Estimates, from a fitted model

# ML-estimated bulk modulus B [GPa]; ML-estimated mean atomic volume [Å³]; ML-estimated elastic modulus [GPa]
tetragonal RbEu(NiAs)4 [No. 123] is 47.8, 19.34, 64
Co2P2Ni is 187, 11.49, 229
Co5N2 is 214, 9.59, 204
BaGd2SrO5 is 104, 16.42, 138
cubic Mn2.43Co0.0141Fe0.4559Ca0.12Al1.98Si3O12 [No. 230] is 176, 9.83, 234
NiTiPt2Sn2 is 149, 17.41, 125
cubic Zn0.88Be0.12Te [No. 216] is 53, 27.4, 64
Mn2.43Fe0.47Ca0.12Al1.98Si2.95Sn0.05O12 is 177, 9.86, 232
monoclinic Ga4B5 [No. 12] is 131, 11.15, 199
TiC0.7735Si0.1365 is 196, 11.34, 374
CsBr0.99F0.01 is 15.8, 39.8, 21.0
Ni3Mo2P10O26 is 47.8, 13.22, 79
Sr14Al8Sn3 is 30.3, 34.0, 44.1
CoGe3Mn is 123, 14.70, 166
Mg2.99Sn0.01Sb0.995Bi0.995Ir0.01 [P-3m1] is 43.0, 26.6, 39.0
TaNi3N2 is 235, 10.27, 244
monoclinic Co3Te4 [No. 12] is 73, 19.92, 99
tetragonal BaO7Si2Sr2 [No. 113] is 90, 14.95, 111
LiCo7O12 is 172, 9.18, 174
CaSe0.9S0.1 is 53, 25.7, 85
Eu2Pt2Al is 78, 22.7, 90
Er2Sn4N6S is 137, 14.64, 192
Ga3S4 is 43.9, 21.8, 61
Ca1.5Cd1.5P2S8 is 39.4, 22.4, 47.4